Estimates for ideal, clean interfaces

monoclinic Al2O3(100) grown on monoclinic Ta2O5(100)
functional: ML-predicted r2SCAN+rVV10
work per unit area to separate the interface into two free surfaces: 1.2 J m⁻²

tetragonal V8N(100) grown on half-Heusler YNiSb(100)
functional: ML-predicted r2SCAN+rVV10
remark: this method failed a lab check: work of separation
work per unit area to separate the interface into two free surfaces: 3.03 J m⁻²

Pm-3m AuZn(110) on Im-3m Nb(110)
functional: ML-predicted r2SCAN+rVV10
work per unit area to separate the interface into two free surfaces: 3.52 J m⁻²

hexagonal Nb5N6(10-10) grown on CaCu5-type ThIr5(10-10)
functional: ML-predicted r2SCAN+rVV10
work per unit area to separate the interface into two free surfaces: 3.63 J m⁻²

L12 HfIr3(100) grown on cubic Co2MnSi(211)
functional: ML-predicted r2SCAN+rVV10
work per unit area to separate the interface into two free surfaces: 4.96 J m⁻²

MAX-phase Ti2GaN(0001) grown on hexagonal K3As(0001)
functional: ML-predicted r2SCAN+rVV10
remark: this method failed a lab check: work of separation
work per unit area to separate the interface into two free surfaces: 0.95 J m⁻²

Pm-3m CsBr(110) on I4/m Ba2CaWO6(101)
functional: ML-predicted r2SCAN+rVV10
work per unit area to separate the interface into two free surfaces: 0.72 J m⁻²

tetragonal Ta2B(101) grown on orthorhombic ScGe2(010)
functional: ML-predicted r2SCAN+rVV10
work per unit area to separate the interface into two free surfaces: 4.05 J m⁻²

cubic PdCu3(100) grown on cubic ZrRu(100)
functional: ML-predicted r2SCAN+rVV10
work per unit area to separate the interface into two free surfaces: 3.96 J m⁻²

Ca(001) on NaTaO3(001) (orthorhombic perovskite structure)
functional: ML-predicted r2SCAN+rVV10
remark: this method failed a lab check: a work of adhesion's change between two substrates
reversible work per unit area to separate the interface into two free surfaces: 1.43 J m⁻²

trigonal TiSe2(0001) grown on rhombohedral CuRhO2(11-20)
functional: ML-predicted r2SCAN+rVV10
remark: this method failed a lab check: work of separation
work per unit area to separate the interface into two free surfaces: 0.88 J m⁻²

tetragonal FePd(001) grown on hexagonal Sc5Ge3(0001)
functional: ML-predicted r2SCAN+rVV10
work per unit area to separate the interface into two free surfaces: 3.28 J m⁻²

P-6m2 WN(0001) on Fm-3m AgBr(110)
functional: ML-predicted r2SCAN+rVV10
remark: this method failed a lab check: work of separation
work per unit area to separate the interface into two free surfaces: 1.65 J m⁻²

B2 VTc(111) grown on rhombohedral YOF(01-12)
functional: ML-predicted r2SCAN+rVV10
remark: this method failed a lab check: work of separation
work per unit area to separate the interface into two free surfaces: 1.34 J m⁻²

Cmcm HfGe2(010) on P63/mmc CuS(0001)
functional: ML-predicted r2SCAN+rVV10
work per unit area to separate the interface into two free surfaces: 2.3 J m⁻²

Fm-3m Co2FeAl(110) on R-3m NaInSe2(10-14)
functional: ML-predicted r2SCAN+rVV10
remark: this method failed a lab check: work of separation
work per unit area to separate the interface into two free surfaces: 1.26 J m⁻²